Surrogate-model predictions

Formula & Symmetry & System & Method & Activation energy for migration [eV] \\
\hline
SiC & P63mc & interstitial In atoms [-1], 4H & ML-estimated r2SCAN & 1.62 \\